Rough figures, taken from calculations and perturbed at random

Calculations on a tin atom occupying a hafnium site paired with an extra, interstitial hydrogen atom in monoclinic HfO2 with approximate HSE06 yield a binding energy in the neutral charge state of 0.69 eV.